orthorhombic Ba7Ca8SiAg8 in Cmmm was studied in ML-r2SCAN, where its estimated VBM–CBM gap equals 0.00 eV.
monoclinic BiHgO2Cl in P2_1/m was studied in ML-r2SCAN, where its CBM effective mass equals 0.58 m0.
Within ML-r2SCAN, the interchange of one Li atom and one Cd atom in orthorhombic LiCd2GaS4 in Pmn2_1 (charge: 0) is found to have an antisite pair formation energy (nearby sites) of 0.37 eV.
Within ML-HSE06 + spin-orbit coupling, the interface of InAlP (In content 50%) with AlGaAs (Al content 62.5%), (001) orientation, at the in-plane lattice constant of GaAs (remark: this method failed a lab check) is found to have a VBO (In0.5Al0.5P − Al0.625Ga0.375As) of -0.43 eV.
amorphous Al0.83Si0.1La0.07O1.55 was studied in ML-r2SCAN (remark: a learned potential made the glass), where its dielectric constant κ (static) equals 9.3.
Within ML-r2SCAN+rVV10 with HSE06 band edges, the HfO2 (001) (Pbca)/AlInN2 (100) [wurtzite (11-20)] heterojunction is found to have a VBO (HfO2 − AlInN2) of -1.71 eV.
orthorhombic Ca2MnTe3 in Cmcm was studied in ML-r2SCAN+rVV10, where its bulk elastic modulus equals 35.3 GPa.
orthorhombic NiVSe5 in Cmcm was studied in ML-r2SCAN+rVV10, where its plasma energy ħω_p equals 3.09 eV.